Machine-learning estimates, not calculations

ML-HSE06 gives C occupying one O site with F at an interstitial site as its nearest neighbour in beta-Ga2O3 a charge-conserving binding energy for C_O(0) + F_i(-1) → C_O–F_i(-1) of 0.61 eV.
estimated HSE06 predicts that the 0 state of Ru interstitial in monoclinic HfO2 has a diffusion barrier of 2.57 eV.
ML-HSE06 predicts that the nearest-neighbour configuration of a single Al interstitial and an interstitial Al atom in α-Al2O3 has a E_B (neutral) of 3.36 eV.
estimated HSE06 predicts that a complex of lutetium substituting for zirconium and substitutional tantalum on the hafnium sublattice in HfZrO4 (Pc) (an ordered alloy) (remark: shallow levels aren't counted) has a ε(0/-1) measured down from the conduction band edge of 0.79 eV.